Approximate values: calculated results with some random noise added.

The predicted binding energy (V_O^0 + V_O^2+ -> (V_O-V_O)^2+, > 0 is attractive) for a vacancy of O next to a vacancy of O in theta-Al2O3 (C2/m), using approximate PBE0, is about 0.2 eV.
The approximate r²SCAN result for the binding energy (Cd_Ga^- + Mn_Ga^- -> (Cd_Ga-Mn_Ga)^2-, > 0 is attractive) of a defect pair of a Cd-for-Ga substitution and a Mn-for-Ga substitution (Cd_Ga–Mn_Ga) in wurtzite GaN is -0.7 eV.
Evaluating the binding energy (In_Cd^+ + H_i^- -> (In_Cd-H_i)^0, > 0 is attractive) for a defect pair of an In-for-Cd substitution and H at an interstitial site (In_Cd–H_i) in zinc blende CdTe with approximate HSE06 gives 1.10 eV.
According to approximate r²SCAN, the binding energy (Ga_Zn^+ + V_O^0 -> (Ga_Zn-V_O)^+, > 0 is attractive) for a defect pair of Ga on the Zn site and an O vacancy (Ga_Zn–V_O) in GaInO4Zn (P2/m, ordered alloy) equals -0.21 eV.
Within the approximate HSE06 approximation, the binding energy (B_Si^- + O_i^0 -> (B_Si-O_i)^-, > 0 is attractive) for a defect pair of a B-for-Si substitution and O at an interstitial site (B_Si–O_i) in beta-N4Si3 (P63/m) (remark: B_Si–O_i can rearrange into a lower defect) takes the value about 0.5 eV.
For a defect pair of a Te-for-Sb substitution and a Ga vacancy (Te_Sb–V_Ga) in zinc blende GaSb (F-43m), the binding energy (E_F at the VBM, > 0 is attractive) expected from approximate HSE06 is about 0.75 eV.
The approximate HSE06 data give the binding energy (E_F at midgap, > 0 is attractive) for a defect pair of a Lu-for-Hf substitution and a N-for-O substitution (Lu_Hf–N_O) in monoclinic HfO2 as -0.27 eV.
Turning to a defect pair of a La-for-Zr substitution and a Ta-for-Zr substitution (La_Zr–Ta_Zr) in monoclinic O2Zr, the approximate HSE06 binding energy (E_F at midgap, > 0 is attractive) amounts to about 0.6 eV.
This section concerns a defect pair of a Si-for-Zr substitution and a Ta-for-Zr substitution (Si_Zr–Ta_Zr) in monoclinic O2Zr (P21/c), whose binding energy (Si_Zr^+ + Ta_Zr^+ -> (Si_Zr-Ta_Zr)^2+, > 0 is attractive) in approximate PBE0 is about 0.15 eV.
The approximate HSE06 binding energy (N_O^+ + Y_Hf^- -> (N_O-Y_Hf)^0, > 0 is attractive) for a defect pair of a N-for-O substitution and an Y-for-Hf substitution (N_O–Y_Hf) in ferroelectric orthorhombic HfO2 is about 0.4 eV.
The approximate HSE06 result for the binding energy (Mg_Si^0 + Li_i^+ -> (Mg_Si-Li_i)^+, > 0 is attractive) of a defect pair of a Mg-for-Si substitution and Li at an interstitial site (Mg_Si–Li_i) in alpha-quartz O2Si (remark: the host may rearrange around Mg_Si(0)) is 0.95 eV.
